Estimated by a model fitted to DFT

α-Al2O3, nearest-neighbour configuration of the K-on-Al substitution and Fe occupying one Al site by ML-HSE06 (remark: shallow levels aren't counted) → 0/-1 level, VBM-referenced 1.66 eV
polar orthorhombic HfO2, As_Hf-In_Hf complex by ML-estimated HSE06 → binding energy (positive if they attract) (As_Hf(+1) + In_Hf(+1) → As_Hf–In_Hf(+2)) 0.29 eV